Output of a DFT surrogate (not simulated directly)

Formula	Symmetry	Case	Functional	Solution enthalpy referenced to the pure solute element [eV]
fcc Cu	-	dilute Al dopant	ML-r2SCAN	-0.76
Pd	I4/mmm	dilute Ir solute	ML-r2SCAN	0.43
cubic Mn	#223	dilute Sr dopant	ML-r2SCAN	3.42
hexagonal La	#194	dilute Ge dopant	ML-r2SCAN	-1.39